Formula	Theory	Segregation free energy at grain boundaries (ΔF_seg) [eV]
Sn impurity in Al at T = 550 K	ML-r2SCAN	-0.67